Surrogate-model predictions

1. polar orthorhombic HfO2 in Pca21, Lu on Hf's site next to interstitial Mn: ML-HSE06 binding energy for Lu_Hf(-1) + Mn_i(+5) → Lu_Hf–Mn_i(+4) 1.13 eV
2. β-Si3N4, Be on Si's site next to C on N's site: estimated HSE06 binding energy (positive if they attract) (Be_Si(-2) + C_N(-1) → Be_Si–C_N(-3)) -1.99 eV